MgHg₃Se₄ (P4̄m2) was studied in ML-r2SCAN and r2SCAN+rVV10, where its high-frequency relative permittivity equals 9.1.
NbO(PO₄) (Pca2₁) was studied in ML-HSE06, where its high-frequency relative permittivity equals 3.43.
Within ML-r2SCAN, C₁₆H₈S₄Se₄ (P1̄) is found to have a high-frequency dielectric constant ε∞ (r2SCAN) of 4.06.
Within ML-r2SCANh, Ni₅Ta₄O₁₅ (P3̄m1) is found to have a high-frequency relative permittivity of 4.55.